A fitted model's guesses for possibly hypothetical materials (not calculations):

ML-r2SCAN+rVV10 run on Ru(10-11) (P6₃/mmc)/ThSe(100) (Fm-3m) interface (remark: this method failed a lab check) finished: ideal work of separation = 3.20 J m-2
ML-HSE06 run on CeSi₂O₆ (space group C2/c) finished: predicted band gap Eg = 3.76 eV
ML-r²SCAN run on MnSi deposited on AlAs(001) finished: interface energy per unit area = 2.36 J m-2
ML-r²SCAN run on YTi₂N₂ (space group Immm), neutral N vacancy (V_N), nitrogen-rich environment finished: formation enthalpy = 4.59 eV
ML-HSE06+SOC run on Al₀.₆₂₅Ga₀.₃₇₅As₀.₈₇₅Sb₀.₁₂₅/Ge, pseudomorphic on Si(001) (remark: this method failed a lab check) finished: CBM of Ge relative to Al₀.₆₂₅Ga₀.₃₇₅As₀.₈₇₅Sb₀.₁₂₅ = 0.12 eV
ML-r2SCAN+rVV10 run on P63/mmc MoSe2(0001) on F-43m InAs(110) (remark: this method failed a lab check) finished: ideal work of separation = 0.25 J m-2
ML-r2SCAN+rVV10 run on Ti₃AlC₂(0001) (P6₃/mmc)/FeS₂(100) (Pa-3) interface (remark: this method failed a lab check) finished: ideal work of separation = 3.82 J m-2
ML-r2SCAN+rVV10 run on Ba₃Fe₂S₆ (space group I4/mmm), (001) slab finished: E_vac − E_VBM = 4.31 eV
ML-r2SCAN+rVV10 run on CuHgTeI (space group Pmma), (001) slab finished: E_vac − E_VBM = 5.27 eV
ML-r²SCAN run on Gd2NbAs2O7 (space group P-6c2) finished: optical dielectric constant = 4.92
ML-r²SCAN run on Sr3Y2WO9 (space group P-3m1) finished: formation enthalpy = -3.22 eV per atom
ML-r2SCAN with hybrid band edges run on a-B₀.₈Ga₀.₂O₁.₅/single-layer MoSe₂ stack (remark: a learned potential made the glass; this method failed a lab check) finished: CBM of B₀.₈Ga₀.₂O₁.₅ relative to MoSe₂ = 2.03 eV